Estimates, from a fitted model

# ML-estimated enthalpy of formation [eV atom⁻¹]; ML-estimated melting temperature [K]; ML-estimated linear thermal expansion coefficient [×10⁻⁶ K⁻¹]; ML-estimated hardness [gigapascals]; ML-estimated atomic volume Ω [Å³/atom]
V3CuTe2 = -0.32 1482 12.9 2.92 18.3
AlS2PCl4 [Pnma] = -1.07 419 26.0 1.08 27
HfCo5 = -0.23 1747 9.9 4.78 12.7
Bi2Cl5 [P2_1/m] = -0.98 595 26.1 0.53 27
CuH2C = 0.07 530 20.8 2.61 9.0
NaReS4 = -0.59 823 23.9 1.57 23
Cu3AsO4 = -0.92 1100 10.7 3.35 12.2
TiPd2 = -0.58 1728 12.5 3.08 15.1